Calculated results with some random noise added

With approximate HSE06, we obtain for the S_N-N_i pair in wurtzite AlN (remark: S_N–N_i(+4) has rearranged away from the named sites; S_N–N_i(+4) may not be converged; the host may rearrange around S_N–N_i(+2)) a (+4/+2) level measured from the valence band maximum of 1.03 eV.
Calculations on the nearest-neighbour configuration of Mg occupying one Zn site and one O atom in an interstitial position in crystalline InGaZnO4, with Ga and Zn ordered in rows with approximate HSE06 yield a transition level above valence band (+2/+1) of -0.13 eV.
Calculations on substitutional Be on the Ga site paired with one Ti atom in place of a host Ga atom at nearest-neighbour distance in beta-Ga2O3 with approximate HSE06 yield a +1/0 level relative to the VBM of 0.87 eV.
Calculations on a nearest-neighbor pair of a Si atom occupying a C site and C replacing a Si atom in 4H-SiC with approximate HSE06 yield a +1/0 charge-state transition energy above the VBM of 0.55 eV.
With approximate HSE06, we obtain for the 1NN complex of a single Al atom replacing Si with the N monovacancy in beta-Si3N4 (P63/m) a +2/0 level relative to the VBM of 1.17 eV.